Surrogate-model predictions

[ML-estimated r²SCAN+rVV10] P-62m TaN(10-10) on I4/mmm Pt2Si(100): work of separation (WoS) = 3.32 J/m²
[ML-estimated r²SCAN+rVV10] ScNiSb(110)/DyNiSb(110) interface: work of separation (WoS) = 2.84 J/m²
[ML-estimated r²SCAN+rVV10] PdSb2(110)/Ir2Si(010) interface: work of separation (WoS) = 2.68 J/m²
[ML-estimated r²SCAN+rVV10] GaF3(01-12)/MgSb2O6(101) interface: work of separation (WoS) = 1.16 J/m²
[ML-estimated r²SCAN+rVV10] ThGe(100)/Ru(10-10) interface: work of separation (WoS) = 3.95 J/m²
[ML-estimated r²SCAN+rVV10] CaH2(100)/AlF3(01-12) interface: work of separation (WoS) = 1.28 J/m²
[ML-estimated r²SCAN+rVV10] HgIn(01-12)/MgNb2O6(100) interface (remark: this method failed a lab check: work of separation): work of separation (WoS) = 0.97 J/m²
[ML-estimated r²SCAN+rVV10] Cu3Ge(001)/HfIr3(110) interface: work of separation (WoS) = 3.9 J/m²
[ML-estimated r²SCAN+rVV10] Ni2In3(0001)/AlB2-type YSi2(10-11) interface: work of separation (WoS) = 1.69 J/m²
[ML-estimated r²SCAN+rVV10] Ba3P14(010)/LiC(101) interface: work of separation (WoS) = 0.27 J/m²
[ML-estimated r²SCAN+rVV10] Nb3Ge(100)/Ni2Si(100) interface: work of separation (WoS) = 4.68 J/m²
[ML-estimated r²SCAN+rVV10] Fm-3m Al(110) on R-3c Ni3C(01-12): work of separation (WoS) = 4.26 J/m²